R-3m Sb(01-15) on Pa-3 SrN2O6(100) by ML-r2SCAN+rVV10 (remark: this method failed a lab check) -> ideal work of separation 0.18 J m-2
Tl2PdI6 (space group Pm) by ML-r2SCAN+rVV10 -> effective mass of electrons 0.54 m₀
Mg3Y2Se6 (space group P-3m1) by ML-DFT-HSE06 -> estimated E_g 2.51 eV
CVSeNCl2 (space group P21/c) by ML-r2SCAN+rVV10 -> effective mass of electrons 10.7 m₀
Sr3Al6Zn3Te3O11 (space group C2) by ML-DFT-r2SCAN -> effective mass of electrons 0.47 m₀
La12IrZn4 (space group Im-3m), (211) surface plane by ML-DFT-r2SCAN -> surface energy per unit area 0.82 J m-2
amorphous Si69Al16Sr8La7 oxide by ML-DFT-r2SCAN (remark: a learned potential made the glass) -> formation energy -3.06 eV/atom
AcB12As2P15 (space group P21/c) by ML-DFT-r2SCAN (remark: without LO-TO splitting) -> highest Γ-point phonon frequency 826 cm^-1
Ti12FeCo5Ag2 (space group R3) by ML-DFT-r2SCAN -> formation enthalpy -0.12 eV/atom
YAuSi3 (space group I4mm) by ML-DFT-r2SCAN -> plasma energy ħω_p 5.15 eV
P-3m1 Ni2In3 (10-10) on top of R-3m CaGa2As2 (10-14) by ML-r2SCAN+rVV10 (remark: this method failed a lab check) -> ideal work of separation 1.41 J m-2
Zr (space group P63/mmc), isolated Sb solute atom by ML-DFT-r2SCAN -> solution enthalpy referenced to the pure solute element -1.50 eV
Mo2Se3S3 (space group C2/m) by ML-DFT-r2SCAN -> effective mass of electrons 0.72 m₀
Gd2PdO5 (space group Cmcm) by ML-DFT-r2SCAN -> α_V/3 at 300 K 5.2 ppm/K
Pnma Ca3AsN (110) on top of I4/mcm Ni2B (101) by ML-r2SCAN+rVV10 (remark: this method failed a lab check) -> ideal work of separation 2.16 J m-2
LaMgN3 (space group P-1) by ML-DFT-r2SCAN -> plasma energy ħω_p 2.40 eV
amorphous Al0.47Si0.45Ta0.08O1.058N0.498 by ML-DFT-r2SCAN (remark: a learned potential made the glass) -> estimated band gap including tail states 3.05 eV
bilayer of PdSeS by ML-r2SCAN+rVV10 (remark: this method failed a lab check) -> W_sep 0.413 J m-2
amorphous Hf49Al25Y19Ti7 oxide by ML-DFT-r2SCAN (remark: a learned potential made the glass) -> static k value 17.3
P213 RhSi (110)/I222 Ag2BaSnS4 (001) interface by ML-r2SCAN+rVV10 with HSE06 band edges (remark: this method failed a lab check) -> n-type Schottky barrier 0.86 eV
C8H12HgN2S2 (space group C2/c) by ML-r2SCAN+rVV10 -> effective mass of electrons 1.93 m₀
In3Ir5S12 (space group Imma) by ML-r2SCAN+rVV10 -> effective mass of electrons 0.65 m₀
amorphous 65.3Ga2O3-34.7MgO (mol%) by ML-r2SCAN+rVV10 (remark: a learned potential made the glass) -> density 4.82 g/cm³
Mn2CoNiGe (space group R-3), (10-11) surface plane by ML-DFT-r2SCAN -> surface energy per unit area 1.80 J m-2